junction between β-Ga1.25Al0.75O3 and β-In0.25Al0.75GaO3 on a (010) β-AlGaO3 substrate by an ML model of a dielectric-dependent hybrid+SOC (remark: this method failed a lab check) -> electron barrier from the first layer into the second -0.34 eV
junction between LaSc0.75Ga0.25O3 and Pb0.5Ba0.5SnO3 on a (001) BaHf0.75Ti0.25O3 substrate by an ML model of a dielectric-dependent hybrid+SOC (remark: this method failed a lab check) -> electron barrier from the first layer into the second -3.31 eV
junction between Sr0.5Ba0.5TiO3 and La0.5Bi0.5In0.5Lu0.5O3 on a (001) La0.5Bi0.5In0.5Lu0.5O3 substrate by an ML model of a dielectric-dependent hybrid+SOC (remark: this method failed a lab check) -> electron barrier from the first layer into the second 1.36 eV
junction between BaTi0.5Sn0.5O3 and LaScO3 on a (001) BaSnO3 substrate by an ML model of a dielectric-dependent hybrid+SOC (remark: this method failed a lab check) -> electron barrier from the first layer into the second 1.62 eV
junction between Sr0.5Ba0.5HfO3 and KTaO3 on a (001) SrTiO3 substrate by an ML model of a dielectric-dependent hybrid+SOC (remark: this method failed a lab check) -> electron barrier from the first layer into the second -2.07 eV
junction between β-Ga1.25Al0.75O3 and β-Al1.25In0.25Ga0.5O3 on a (010) β-AlGaO3 substrate by an ML model of a dielectric-dependent hybrid+SOC (remark: this method failed a lab check) -> electron barrier from the first layer into the second -0.09 eV
junction between β-Ga0.5Al1.5O3 and β-Al1.25In0.25Ga0.5O3 on a (010) β-Al0.75Ga1.25O3 substrate by an ML model of a dielectric-dependent hybrid+SOC (remark: this method failed a lab check) -> electron barrier from the first layer into the second -0.82 eV
junction between β-Al0.25In0.5Ga1.25O3 and β-In0.25Al0.75GaO3 on a (−201) β-Al0.5Ga1.5O3 substrate by an ML model of a dielectric-dependent hybrid+SOC (remark: this method failed a lab check) -> electron barrier from the first layer into the second 0.60 eV
junction between KNb0.5Ta0.5O3 and Ba0.5Ca0.5Sn0.75Ge0.25O3 on a (001) AgNbO3 substrate by an ML model of a dielectric-dependent hybrid+SOC (remark: this method failed a lab check) -> electron barrier from the first layer into the second 0.28 eV
junction between PbHfO3 and Pb0.5Ba0.5SnO3 on a (001) SrHf0.75Ti0.25O3 substrate by an ML model of a dielectric-dependent hybrid+SOC (remark: this method failed a lab check) -> electron barrier from the first layer into the second -1.09 eV
junction between Y0.5La0.5ScO3 and SrZrO3 on a (001) KNbO3 substrate by an ML model of a dielectric-dependent hybrid+SOC (remark: this method failed a lab check) -> electron barrier from the first layer into the second -0.95 eV
junction between AgNbO3 and SrGe0.25Ti0.75O3 on a (001) SrTiO3 substrate by an ML model of a dielectric-dependent hybrid+SOC (remark: this method failed a lab check) -> electron barrier from the first layer into the second 0.73 eV
junction between SrZrO3 and PbHf0.25Zr0.75O3 on a (001) Na0.5Ag0.5SbO3 substrate by an ML model of a dielectric-dependent hybrid+SOC (remark: this method failed a lab check) -> electron barrier from the first layer into the second -1.50 eV
PbSnO3/K0.5Ag0.5NbO3 on Ca0.5Pb0.5Zr0.5Hf0.5O3(001) by an ML model of a dielectric-dependent hybrid+SOC (remark: this method failed a lab check) -> electron barrier from the first layer into the second -0.56 eV
junction between Ag0.5K0.5TaO3 and Pb0.5Ba0.5TiO3 on a (001) KTa0.5Sb0.5O3 substrate by an ML model of a dielectric-dependent hybrid+SOC (remark: this method failed a lab check) -> electron barrier from the first layer into the second -0.31 eV
junction between KTaO3 and SrZrO3 on a (001) LaScO3 substrate by an ML model of a dielectric-dependent hybrid+SOC (remark: this method failed a lab check) -> electron barrier from the first layer into the second 1.84 eV
junction between KNbO3 and Sr0.5Ca0.5Hf0.25Sn0.75O3 on a (001) KTaO3 substrate by an ML model of a dielectric-dependent hybrid+SOC (remark: this method failed a lab check) -> electron barrier from the first layer into the second 1.97 eV
Sr0.5Pb0.5Zr0.25Ti0.75O3/KSbO3 on SrTiO3(001) by an ML model of a dielectric-dependent hybrid+SOC (remark: this method failed a lab check) -> electron barrier from the first layer into the second -2.52 eV
junction between β-Ga2O3 and β-In0.5Al1.5O3 on a (−201) β-Al1.25Ga0.75O3 substrate by an ML model of a dielectric-dependent hybrid+SOC (remark: this method failed a lab check) -> electron barrier from the first layer into the second 0.93 eV
junction between NaNbO3 and PbTiO3 on a (001) PrScO3 substrate by an ML model of a dielectric-dependent hybrid+SOC (remark: this method failed a lab check) -> electron barrier from the first layer into the second 0.20 eV
junction between PbTiO3 and KNbO3 on a (001) KTaO3 substrate by an ML model of a dielectric-dependent hybrid+SOC (remark: this method failed a lab check) -> electron barrier from the first layer into the second -0.46 eV
junction between La0.5Bi0.5Ga0.5Sc0.5O3 and KTaO3 on a (001) Ba0.5Pb0.5Hf0.5Ti0.5O3 substrate by an ML model of a dielectric-dependent hybrid+SOC (remark: this method failed a lab check) -> electron barrier from the first layer into the second -0.95 eV
CaSnO3/NaSbO3 on BiIn0.75Lu0.25O3(001) by an ML model of a dielectric-dependent hybrid+SOC (remark: this method failed a lab check) -> electron barrier from the first layer into the second -1.76 eV
junction between Ba0.5Sr0.5Hf0.25Sn0.75O3 and YLu0.5Sc0.5O3 on a (001) LaScO3 substrate by an ML model of a dielectric-dependent hybrid+SOC (remark: this method failed a lab check) -> electron barrier from the first layer into the second 2.53 eV
junction between NaSbO3 and Sr0.5Pb0.5Zr0.5Hf0.5O3 on a (001) GdScO3 substrate by an ML model of a dielectric-dependent hybrid+SOC (remark: this method failed a lab check) -> electron barrier from the first layer into the second 2.67 eV
junction between β-Al1.25In0.5Ga0.25O3 and β-Ga1.25Al0.75O3 on a (001) β-Ga2O3 substrate by an ML model of a dielectric-dependent hybrid+SOC (remark: this method failed a lab check) -> electron barrier from the first layer into the second 0.18 eV
junction between Pb0.5Sr0.5SnO3 and BaTiO3 on a (001) SrTiO3 substrate by an ML model of a dielectric-dependent hybrid+SOC (remark: this method failed a lab check) -> electron barrier from the first layer into the second -0.55 eV
junction between β-In0.5Al1.5O3 and β-AlGa0.75In0.25O3 on a (−201) β-Al1.25In0.5Ga0.25O3 substrate by an ML model of a dielectric-dependent hybrid+SOC (remark: this method failed a lab check) -> electron barrier from the first layer into the second -0.41 eV
junction between BaTi0.25Hf0.75O3 and YInO3 on a (001) BaHf0.75Ge0.25O3 substrate by an ML model of a dielectric-dependent hybrid+SOC (remark: this method failed a lab check) -> electron barrier from the first layer into the second 0.33 eV
junction between LaAlO3 and KNb0.25Ta0.75O3 on a (001) LSAT substrate by an ML model of a dielectric-dependent hybrid+SOC (remark: this method failed a lab check) -> electron barrier from the first layer into the second -2.08 eV
junction between β-Ga0.5Al1.5O3 and β-Ga0.75Al1.25O3 on a (−201) β-In0.25Ga1.75O3 substrate by an ML model of a dielectric-dependent hybrid+SOC (remark: this method failed a lab check) -> electron barrier from the first layer into the second -0.17 eV
β-Al0.5Ga1.5O3/β-Al1.25Ga0.75O3 on β-Ga2O3(001) by an ML model of a dielectric-dependent hybrid+SOC (remark: this method failed a lab check) -> electron barrier from the first layer into the second 0.72 eV